Estimates from a network trained on simulations for real and hypothetical materials (not calculations).

Calculations on BaCdCuCl6 (space group P1) with ML-r2SCAN+U yield a m*_DOS (electrons) of 12.1 m_0.
With ML-r²SCAN, we obtain for Ba1 F5 Ga1 (space group Immm) a m*_DOS (electrons) of 0.60 m_0.
With ML-r2SCAN+rVV10, we obtain for Sb1 Se6 Y3 (space group P2_1/m) a m*_DOS (electrons) of 1.80 m_0.
With ML-r2SCAN+rVV10, we obtain for Lu1 Na2 Pu1 Te4 (space group P2/m) a m*_DOS (electrons) of 10.5 m_0.
With ML-r²SCAN, we obtain for CsIn3O5 (space group Pnma) a m*_DOS (electrons) of 0.27 m_0.
Calculations on Cs1 O11 Rb1 Ta4 (space group Cc) with ML-r²SCAN yield a m*_DOS (electrons) of 3.5 m_0.
With ML-r2SCAN+rVV10, we obtain for B1 Fr1 Na2 Se3 (space group Pmmn) a m*_DOS (electrons) of 1.87 m_0.
With ML-r2SCAN+U, we obtain for Ba3 Mo1 O9 Sb2 (space group P6_3/mmc) a m*_DOS (electrons) of 5.8 m_0.
Calculations on Ba1 Ca1 Mn1 O6 Si1 (space group Pma2) with ML-r2SCAN+U yield a m*_DOS (electrons) of 2.42 m_0.
With ML-r2SCAN+U, we obtain for O12 P4 V1 (space group P2_1) a m*_DOS (electrons) of 12.7 m_0.
With ML-r2SCAN+U, we obtain for C1 Na3 O8 P2 (space group P-3m1) a m*_DOS (electrons) of 5.6 m_0.
With ML-r²SCAN, we obtain for Cr1 In1 S6 Sc2 (space group R3) a m*_DOS (electrons) of 3.1 m_0.
Calculations on Br6 Na2 Np1 (space group C2/m) with ML-r2SCAN+rVV10 yield a m*_DOS (electrons) of 11.6 m_0.
With ML-r²SCAN, we obtain for La2 O5 Pd2 (space group Pnma) a m*_DOS (electrons) of 3.0 m_0.
Calculations on C6H6KFO4 (space group Cmcm) with ML-r2SCAN+rVV10 yield a m*_DOS (electrons) of 5.0 m_0.
With ML-r²SCAN, we obtain for Na2PbNpF8 (space group I-4m2) a m*_DOS (electrons) of 23.7 m_0.